The titanium–silicon anti-site defect pair in D88 pentatitanium trisilicide (charge: 0) was studied in ML-r²SCAN, where its formation energy of a close antisite pair equals 4.2 eV.

Neutral v(Se) in ZrLi2Se3 [C2/m, monoclinic] (Se-rich) was studied in ML-r²SCAN+rVV10, where its formation energy E_f equals 3.9 eV.

Within ML-r²SCAN with HSE06's shift, glassy hafnium aluminum zirconium oxide (Al/(Hf+Al+Zr) = 0.22, Zr/(Hf+Al+Zr) = 0.15) (remark: a learned potential made the glass; this method failed a lab check) is found to have a predicted optical band gap Eg from the Tauc plot of 5.4 eV.

Within ML-HSE06 + spin-orbit coupling, the In0.0625Ga0.9375P0.9375Sb0.0625/In0.8125Ga0.1875P heterojunction, coherently strained to (001)-oriented GaAs (remark: this method failed a lab check) is found to have a valence band lineup (first layer measured from the second layer) of 0.2 eV.

Within ML-r²SCAN+rVV10, Zn3Cd3Si4As8 [P41] (at 300 K) is found to have a lattice thermal conductivity κ_pure of isotopically pure material of 2.2 W/m-K.

Within ML-DFT-LDA, Rh2O [P4/nmm, tetragonal] is found to have a ΔEf of -0.4 eV per atom.

Pb(001) on Sr2TiO4(001) (K2NiF4 type) was studied in ML-r²SCAN+rVV10 (remark: this method failed a lab check), where its work of separation W_sep equals 0.5 J/m².

MnMoSeO6 [P21212] was studied in ML-r²SCAN+U, where its electron band mass equals 3 m0.

Within ML-r²SCAN+rVV10, Rb2NaNbTe4 [Fddd] is found to have a predicted Eg of 1.3 eV.

BiYRa2O6 (111) [Fm-3m, cubic] (from the bulk band edges) was studied in ML-HSE, where its ionization potential (IP) equals 4.8 eV.

Within ML-r²SCAN+rVV10 with HSE06 band edges, TiGe2(010) on CuPN2(101) (remark: this method failed a lab check) is found to have an n-type Schottky barrier height of 1.9 eV.

Within ML-revTPSS, InTiRu2 [P4/mmm, tetragonal] is found to have a predicted Eg of 0.0 eV.

RbSrNbTe4Rh2S3 [P-1, triclinic] was studied in ML-r²SCAN+rVV10, where its ΔEf equals -1.0 eV per atom.

Within ML-HSE, TaHf2AlO8 [P2, monoclinic] is found to have a predicted Eg of 5.5 eV.

Within ML-r²SCAN+rVV10, glassy aluminum germanium oxide (Ge/(Al+Ge) = 0.1) (remark: a learned potential made the glass) is found to have an energy of formation of -3.0 eV per atom.

a film of Nb0.8Pr0.2O2.3 on 4H-SiC was studied in ML-r²SCAN with hybrid band edges (remark: a learned potential made the glass; this method failed a lab check; 4f levels left out), where its conduction band offset (insulator relative to the semiconductor) equals -0.2 eV.

Within ML-r²SCAN, HfIn2ZnO6 [R3, rhombohedral] is found to have an average linear thermal expansion coefficient at room temperature of 7 ppm/K.

the YN(100)/InP(110) interface, lattice match 2 was studied in ML-r²SCAN+rVV10 with HSE06 band edges, where its valence band lineup (film measured from the substrate) equals 0.0 eV.

Within ML-HSE, Sc4Se3SCl4 [Pm, monoclinic] is found to have a predicted Eg of 2.6 eV.

K(110) on C(111) (diamond structure) was studied in ML-r²SCAN+rVV10 (remark: this method failed a lab check), where its work of separation W_sep equals 0.7 J/m².

Ag2Cu2GaV3O12 [Cc] was studied in ML-r²SCAN, where its bulk modulus B equals 88 GPa.

Within ML-r²SCAN+rVV10, Pt4Ge3Si2Te3 (001) [P-1, triclinic] is found to have a surface energy γ of 0.8 J/m².

Within ML-r²SCAN, Zn2Ru4ZrGe [P4/mmm, tetragonal] is found to have a plasma frequency ωp of 4.6 eV.

The calcium–zinc anti-site defect pair in CrZn4Ca4N7 [P-3m1, trigonal] (charge: 0) was studied in ML-r²SCAN, where its formation energy of a close antisite pair equals 2.0 eV.

Within ML-r²SCAN+rVV10, Sr(111) on LaAlO3(11−20) (rhombohedral perovskite structure) (remark: this method failed a lab check) is found to have a work of separation W_sep of 1.0 J/m².

Within ML-r²SCAN with HSE06's shift, glassy Ge–As–Sb–Te (49 at.% Ge, 12 at.% As, 2 at.% Sb and 37 at.% Te) (remark: a learned potential made the glass; this method failed a lab check) is found to have a predicted optical band gap Eg from the Tauc plot of 0.3 eV.

Within ML-r²SCAN and r²SCAN+rVV10, AuAgBaGeS4 [C2, monoclinic] is found to have a static dielectric constant κ of 11.

Within ML-r²SCAN+rVV10, C24H22K2O12P4 [P-1, triclinic] is found to have a shear modulus G of 8 GPa.

Within ML-r²SCAN with HSE06's shift, glassy zirconium hafnium niobium oxide (Hf/(Zr+Hf+Nb) = 0.4, Nb/(Zr+Hf+Nb) = 0.13) (remark: a learned potential made the glass; this method failed a lab check) is found to have a predicted optical band gap Eg from the Tauc plot of 4.5 eV.

Within ML-r²SCAN with HSE06's shift, amorphous Si61Fe16Ba13Ti10 oxide (remark: a learned potential made the glass; this method failed a lab check) is found to have a predicted optical band gap Eg from the Tauc plot of 4.6 eV.

Within ML-r²SCAN+rVV10, C4H5CdN3O6 (100) [P21/c, monoclinic] is found to have an ionization potential (IP) of 6.9 eV.

Ga5Co3Y2 [Ibam, orthorhombic] was studied in ML-r²SCAN, where its bulk modulus B equals 104 GPa.